Compound, Space group, System, Method, Remark, Result
IrO2 (100) on top of BeO (11-20), -, -, ML-r²SCAN+rVV10, this method failed a lab check, work of separation per unit area 1.62 J/m^2
LiH2BO4·H2O, P21/m, "(102) surface, from the bulk band edges", ML-r²SCAN+rVV10, -, ionization potential (IP) 6.77 eV
KNaAmNbO5, P4/nmm, -, ML-DFT-r2SCAN, -, static dielectric constant 12.9
Ge4Te13PPt17, Pmm2, -, ML-DFT-r2SCAN, -, plasma energy ħω_p 3.15 eV
NaF (100)/hexagonal CdS (11-20) stack, -, -, ML-r²SCAN+rVV10 with HSE06 band edges, -, valence band offset (NaF relative to CdS) -3.14 eV
AgIn7Te4Se16, I-4, -, ML-r²SCAN+rVV10, -, rigidity modulus 13.7 GPa
CaZnSi2P4, Pc, (010) face, ML-DFT-r2SCAN, -, ionization potential (IP) 4.81 eV
interface of CdS0.8125Se0.1875 with Al0.625Ga0.375Sb on a (001) GaAs0.875Sb0.125 substrate, -, -, ML-HSE06 with spin–orbit coupling, this method failed a lab check, conduction band offset (Al0.625Ga0.375Sb relative to CdS0.8125Se0.1875) 0.77 eV
Zr2I3Cl, Pmn2_1, -, ML-r²SCAN+rVV10, -, formation enthalpy -1.28 eV per atom
glassy Ge38Si9Te36Se17 (at.%), -, -, ML-r²SCAN with HSE06's shift, a learned potential made the glass; this method failed a lab check, predicted Tauc band gap 0.65 eV
TmAgS2, P2_12_12_1, -, ML-DFT-r2SCAN, without LO-TO splitting, top zone-centre optical mode 332 cm⁻¹
crystalline Al3Mo on amorphous SiO2, -, -, ML-DFT-r2SCAN, a learned potential made the glass; this method failed a lab check, gate electrode EWF 3.97 eV
KCdClF2, P4mm, -, ML-DFT-HSE06, -, predicted band gap 4.81 eV
Ra2AuAs, Fm-3m, (001) face, ML-DFT-r2SCAN, -, γ_surf 0.48 J/m^2
GaV(PO4)2F2, P-1, at 300 kelvin, ML-r²SCAN+U, -, lattice thermal conductivity κ_pure of isotopically pure material 6.0 W m⁻¹ K⁻¹
crystalline RhMo/amorphous Al2O3 interface, -, -, ML-DFT-r2SCAN, a learned potential made the glass; this method failed a lab check, gate electrode EWF 4.59 eV
amorphous Ge47As16Ti37, -, -, ML-DFT-r2SCAN, a learned potential made the glass, static dielectric constant 20.3
amorphous Al78P12B10 oxide, -, -, ML-r²SCAN+rVV10, a learned potential made the glass, Young's modulus E 127 GPa
MgAgSi, Pnma, (101) surface, ML-DFT-r2SCAN, -, oxygen adsorption energy calculated with the r²SCAN functional -1.27 eV
MnW(SmO3)2, R-3, -, ML-r²SCAN+U, -, bulk modulus B 161 GPa
"BaSe3 (100) on top of trigonal La2O3 (01-11), lattice match 2", -, -, ML-r²SCAN+rVV10, this method failed a lab check, work of separation per unit area 0.58 J/m^2
Gd4Al4O11, P1, "neutral Gd vacancy, Gd-rich", ML-DFT-r2SCAN, -, energy of formation 3.14 eV
Ni (111)/HfC (110) stack, -, -, ML-r²SCAN+rVV10, this method failed a lab check, interface separation energy 4.59 J/m^2
Mn2H7N, P2_1/c, -, ML-r²SCAN+rVV10, -, effective mass of electrons 1.67 mₑ
In2GeTe, I-42d, -, ML-DFT-r2SCAN, -, clamped-ion permittivity ε∞ computed with the r2SCAN functional 14.4
BaRh4Si2, Pnma, (100) surface, ML-DFT-r2SCAN, -, γ_surf 1.20 J/m^2
Cs2O, Fd-3m, -, ML-r²SCAN+rVV10, -, rigidity modulus 6.1 GPa
Ba5As4, Cmce, "(100) face, from the bulk band edges", ML-r²SCAN+rVV10, -, ionization potential (IP) 4.36 eV
CoRh4Ba3, P4/mmm, -, ML-DFT-r2SCAN, -, plasma energy ħω_p 2.95 eV
La2Si4BPd2Pt5Rh, Cm, -, ML-DFT-r2SCAN, -, bulk modulus B 165 GPa
"glassy Ga2O3–In2O3–SnO2 (35 mol% Ga2O3, 27.6 mol% In2O3, 37.4 mol% SnO2)", -, -, ML-r²SCAN+rVV10, a learned potential made the glass, mass density (ρ) 6.21 g/cm³
Ag2BeSiSe4, I-4, Nb incorporated on the Si sublattice, ML-r²SCAN with HSE06 band edges, further charges may be stable, ε(+/0) − Ev 1.06 eV